crystal	symmetry	method	maximum local moment m_max [Bohr magnetons]
MnNpO4	Cmmm	ML-r²SCANh	3.82
TaNi3Se5	C2/m	ML-r²SCAN+rVV10	0.97